These calculated values have been blurred a little, so none is exact

{"compound": "alpha-quartz SiO2", "space_group": "P3221", "system": "B replacing a Si atom paired with N on the O site", "method": "approximate HSE06", "remark": "B_Si–N_O(+3) may not be converged; the host may rearrange around B_Si–N_O(+3)", "binding energy associated with B_Si(+1) + N_O(+1) + h⁺ → B_Si–N_O(+3) [eV]": 3.25}